Machine-learning estimates, not calculations

At the ML-r2SCAN+rVV10 level, a film of P4/mmm FePt(001) on P63/mmc MnTe(0001) (remark: this method failed a lab check: work of separation) shows a work of separation of 1.87 J/m². According to ML-r2SCAN+rVV10, a film of I41/amd Sn(100) on Pnma YF3(010) (remark: this method failed a lab check: work of separation) has a work of separation of 0.26 J/m². According to ML-r2SCAN+rVV10, a film of Fm-3m Al(110) on I41/amd YPO4(110) (remark: this method failed a lab check: work of separation) has a work of separation of 0.76 J/m². At the ML-r2SCAN+rVV10 level, Im-3m Nb(111) on Cmcm Nb2B3(010) shows a work of separation of 4.26 J/m². At the ML-r2SCAN+rVV10 level, a film of 4H SiC(11-20) on Pm-3m Ca3SnO(110) shows a work of separation of 1.46 J/m². At the ML-r2SCAN+rVV10 level, I4/mcm Mo5Ge3(100) on I4/m Nb4N5(100) shows a work of separation of 2.02 J/m². At the ML-r2SCAN+rVV10 level, Fm-3m Au(110) on Pnma ScAlO3(001) (remark: this method failed a lab check: work of separation) shows a work of separation of 1.01 J/m². At the ML-r2SCAN+rVV10 level, a film of Fm-3m Al(100) on Pm-3m TiTc(100) shows a work of separation of 4.91 J/m². At the ML-r2SCAN+rVV10 level, P-3m1 PtTe2(0001) on Fm-3m Cs2TeBr6(111) (remark: this method failed a lab check: work of separation) shows a work of separation of 0.27 J/m². According to ML-r2SCAN+rVV10, a film of P42/mnm RuO2(110) on I4/mmm Na4OI2(001) (remark: this method failed a lab check: work of separation) has a work of separation of 0.58 J/m². According to ML-r2SCAN+rVV10, a film of C2/m CuAl(11-2) on I-42d CuInSe2(101) (remark: this method failed a lab check: work of separation) has a work of separation of 1.28 J/m². At the ML-r2SCAN+rVV10 level, Ca(111) on MoO2(100) (remark: this method has passed no lab check, and failed one on pairs that react) shows a work of separation of 2.55 J/m². According to ML-r2SCAN+rVV10, a film of Pmn21 WTe2(001) on R-3m RbSmS2(10-14) (remark: this method failed a lab check: work of separation) has a work of separation of 0.29 J/m². According to ML-r2SCAN+rVV10, a film of Pm-3m YPt3(100) on Pnnm InS(010) (remark: this method failed a lab check: work of separation) has a work of separation of 2.26 J/m². At the ML-r2SCAN+rVV10 level, a film of Ccce AuSn4(001) on R-3 YI3(0001) (remark: this method failed a lab check: work of separation) shows a work of separation of 0.22 J/m². According to ML-r2SCAN+rVV10, P6/mmm SrAg5(10-10) on Cmcm ScGe(111) has a work of separation of 1.53 J/m².